Be1 Br6 Ge2 [C2/m, #12] by ML-r2SCAN → r2SCAN gap without the coupling 2.99 eV
SrMoO2C [P4/mmm] by ML-r2SCAN → elastic constant (C12) 97 GPa
CN [Fmm2] by ML-HSE06 → birefringence 0.398
Fm-3m PbTe(110)/P4_12_12 TeO2(110) interface, coincidence cell 3 by ML-r2SCAN+rVV10 with HSE06 band edges → conduction offset (film less substrate) -1.72 eV